Predictions of a model fitted to DFT for possibly hypothetical materials (not first-principles results):

1. Rb₂V₃O₈ (P4̄2₁m, #113): ML-r2SCAN+U shifted to the HSE06 gap index of refraction for c-polarized light (589 nm) 1.87
2. BiSc₃S₆ (Pnma, #62): ML-r2SCAN+rVV10 shifted to the HSE06 gap index of refraction for c-polarized light (589 nm) 3.18
3. Cs₂HgF₄ (P4/mmm, #123): ML-r2SCAN shifted to the HSE06 gap index of refraction for c-polarized light (589 nm) 1.58
4. C₉H₁₁N₃O₂ (Cc, #9): ML-r2SCAN shifted to the HSE06 gap index of refraction for c-polarized light (589 nm) 1.81
5. KSnCl₃ (R3c, #161): ML-r2SCAN+rVV10 shifted to the HSE06 gap index of refraction for c-polarized light (589 nm) 1.91
6. Mn₂HBrF₂ (R3m, #160): ML-r2SCAN+U+rVV10 shifted to the HSE06 gap index of refraction for c-polarized light (589 nm) 1.76
7. Sr₄SbNS (Cmcm, #63): ML-r2SCAN+rVV10 shifted to the HSE06 gap index of refraction for c-polarized light (589 nm) 2.92
8. ordered Cs₀.₅K₁.₅Te₀.₅S₀.₅ (I4̄2m, #121): ML-r2SCAN+rVV10 shifted to the HSE06 gap index of refraction for c-polarized light (589 nm) 1.99
9. RbGdMo₂O₈ (P3̄m1, #164): ML-r2SCAN shifted to the HSE06 gap index of refraction for c-polarized light (589 nm) 1.83
10. CaHgO2 (Pnma): ML-r2SCAN shifted to the HSE06 gap index of refraction for c-polarized light (589 nm) 2.33
11. Ac2HfFeO6 (Cmmm): ML-r2SCAN+U shifted to the HSE06 gap index of refraction for c-polarized light (589 nm) 2.14
12. SrTi₄(AsO₄)₆ (R3̄, #148): ML-r2SCAN shifted to the HSE06 gap index of refraction for c-polarized light (589 nm) 1.92
13. AuIrBr₄ (P6₃/mcm, #193): ML-r2SCAN+rVV10 shifted to the HSE06 gap index of refraction for c-polarized light (589 nm) 2.60
14. Tl₄Au₃I (R3̄m, #166): ML-r2SCAN shifted to the HSE06 gap index of refraction for c-polarized light (589 nm) 4.32
15. NaTlSrF₆ (P4₂nm, #102): ML-r2SCAN shifted to the HSE06 gap index of refraction for c-polarized light (589 nm) 1.48
16. Sr2Cu2CoGaO7 (Ima2): ML-r2SCAN+U shifted to the HSE06 gap index of refraction for c-polarized light (589 nm) 2.35
17. Cd₄Ge₂O₇(O₃) (Imm2, #44): ML-r2SCAN shifted to the HSE06 gap index of refraction for c-polarized light (589 nm) 1.82
18. BiAs₃Se₆ (P2₁/m, #11): ML-r2SCAN+rVV10 shifted to the HSE06 gap index of refraction for c-polarized light (589 nm) 4.75
19. Cs₃YBr₆ (P4₂/m, #84): ML-r2SCAN+rVV10 shifted to the HSE06 gap index of refraction for c-polarized light (589 nm) 1.76
20. Cs₃NaP₂O₇ (C222₁, #20): ML-r2SCAN shifted to the HSE06 gap index of refraction for c-polarized light (589 nm) 1.61
21. TlBa₂FO₆ (R3, #146): ML-r2SCAN shifted to the HSE06 gap + spin-orbit coupling index of refraction for c-polarized light (589 nm) 2.04
22. Tl₈Sb₄Te₃O (P2₁2₁2₁, #19): ML-r2SCAN+rVV10 shifted to the HSE06 gap index of refraction for c-polarized light (589 nm) 4.95
23. Cs₃As₂Br₆F₃ (P6̄m2, #187): ML-r2SCAN+rVV10 shifted to the HSE06 gap index of refraction for c-polarized light (589 nm) 2.01
24. N6H10O6 (C2): ML-r2SCAN+rVV10 shifted to the HSE06 gap index of refraction for c-polarized light (589 nm) 1.60
25. Ba₂ScAlS₅ (P4₃, #78): ML-r2SCAN+rVV10 shifted to the HSE06 gap index of refraction for c-polarized light (589 nm) 2.35
26. Cs₂CaI₃F (Immm, #71): ML-r2SCAN shifted to the HSE06 gap + spin-orbit coupling index of refraction for c-polarized light (589 nm) 1.81
27. CaSn₄Te₅ (I4/m, #87): ML-r2SCAN shifted to the HSE06 gap index of refraction for c-polarized light (589 nm) 4.75
28. GdIn₃₁O₄₈ (P2, #3): ML-r2SCAN shifted to the HSE06 gap index of refraction for c-polarized light (589 nm) 2.02
29. BaZr₄N₆ (P6, #168): ML-r2SCAN shifted to the HSE06 gap index of refraction for c-polarized light (589 nm) 2.92
30. CoSiTaO6 (P42nm): ML-r2SCAN+U shifted to the HSE06 gap index of refraction for c-polarized light (589 nm) 2.36
31. CaAlSnH (P3m1, #156): ML-r2SCAN shifted to the HSE06 gap index of refraction for c-polarized light (589 nm) 4.14
32. KBaPbF5 (P-3m1): ML-r2SCAN+U shifted to the HSE06 gap index of refraction for c-polarized light (589 nm) 1.62